Surrogate-model predictions

ML-r2SCAN+rVV10 predicts that the SrNbO3(010)/LaSF(001) interface (remark: this method failed a lab check: work of separation) has an ideal work of separation (W_sep) of 1.6 J m⁻².
ML-r2SCAN+rVV10 predicts that I4/mmm La2BiO2(103) on Fm-3m NbC(100) has an ideal work of separation (W_sep) of 1.2 J m⁻².
ML-r2SCAN+rVV10 gives the ThIr5(0001)/Cu3Au(111) interface an ideal work of separation (W_sep) of 4.2 J m⁻².
ML-r2SCAN+rVV10 gives the HfRu(111)/Zn(10-10) interface an ideal work of separation (W_sep) of 3.7 J m⁻².
ML-r2SCAN+rVV10 predicts that I4/m Nb5Se4(110) on P-3m1 PtSe2(0001) has an ideal work of separation (W_sep) of 0.6 J m⁻².
ML-r2SCAN+rVV10 gives the Pd(100)/K3Bi(10-10) interface (remark: this method failed a lab check: work of separation) an ideal work of separation (W_sep) of 1.4 J m⁻².
ML-r2SCAN+rVV10 gives the LaRu2(100)/AlAs(100) interface (remark: this method failed a lab check: work of separation) an ideal work of separation (W_sep) of 3.1 J m⁻².
ML-r2SCAN+rVV10 gives the TiGa3(001)/DyH2(111) interface an ideal work of separation (W_sep) of 2 J m⁻².
ML-r2SCAN+rVV10 gives the FePt(100)/SrBi2Ta2O9(100) interface (remark: this method failed a lab check: work of separation) an ideal work of separation (W_sep) of 2.3 J m⁻².
ML-r2SCAN+rVV10 predicts that the Ta2C(01-11)/Rb2PtS2(011) interface (remark: this method failed a lab check: work of separation) has an ideal work of separation (W_sep) of 0.9 J m⁻².
ML-r2SCAN+rVV10 predicts that the LaOF(100)/Cu3TaSe4(110) interface has an ideal work of separation (W_sep) of 0.9 J m⁻².
ML-r2SCAN+rVV10 gives the Fe(111)/Ta5Si3(110) interface an ideal work of separation (W_sep) of 4.5 J m⁻².
ML-r2SCAN+rVV10 gives Fm-3m Th(100) on F-43m ZnS(100) (remark: this method failed a lab check: work of separation) an ideal work of separation (W_sep) of 2.4 J m⁻².
ML-r2SCAN+rVV10 gives P-6m2 TaN(10-11) on P-3m1 Co2AlSi2(01-11) an ideal work of separation (W_sep) of 3.5 J m⁻².
ML-r2SCAN+rVV10 predicts that Im-3m Na(110) on P63/m LaBr3(10-10) (remark: this method failed a lab check: work of separation) has an ideal work of separation (W_sep) of 0.4 J m⁻².
ML-r2SCAN+rVV10 predicts that P213 PtAl(100) on R-3m TlErS2(0001) (remark: this method failed a lab check: work of separation) has an ideal work of separation (W_sep) of 0.5 J m⁻².
ML-r2SCAN+rVV10 predicts that the Ni3C(10-14)/SrTe(100) interface (remark: this method failed a lab check: work of separation) has an ideal work of separation (W_sep) of 1.6 J m⁻².
ML-r2SCAN+rVV10 predicts that the TmIn3(100)/Zr2Ni(110) interface has an ideal work of separation (W_sep) of 3 J m⁻².
ML-r2SCAN+rVV10 gives the SrPd2(100)/ScF3(110) interface (remark: this method failed a lab check: work of separation) an ideal work of separation (W_sep) of 0.7 J m⁻².
ML-r2SCAN+rVV10 gives the RuO2(100)/PtIn2(110) interface an ideal work of separation (W_sep) of 1.7 J m⁻².
ML-r2SCAN+rVV10 predicts that the TmMg(110)/Cu2WS4(001) interface (remark: this method failed a lab check: work of separation) has an ideal work of separation (W_sep) of 1.5 J m⁻².
ML-r2SCAN+rVV10 predicts that the fcc Co(111)/BaSnO3(100) interface (remark: this method failed a lab check: work of separation) has an ideal work of separation (W_sep) of 1.8 J m⁻².
ML-r2SCAN+rVV10 gives the Ti(10-10)/TiSi2(010) (Fddd) interface an ideal work of separation (W_sep) of 4.5 J m⁻².
ML-r2SCAN+rVV10 gives the Mo5Si3(110)/Hf5Al3N(10-10) interface an ideal work of separation (W_sep) of 3.7 J m⁻².